Machine-learning estimates for known or invented materials

We ran ML-r2SCAN on CuIrLa (P21/c, #14) and found that its ωp is 2.3 eV.
We ran ML-r²SCAN+rVV10 with HSE06 band edges on the PdBi2–monolayer PdSe2 interface (remark: this method failed a lab check) and found that its Schottky barrier Φn is 0.6 eV.